## Y₂SnTe₄ in C2/m, #12
ML-HSE06 results
electronic dielectric constant: 10

## KAg₄S₄ in P-3m1, #164
ML-r²SCAN results
intraband plasma energy at the r2SCAN level: 2.7 eV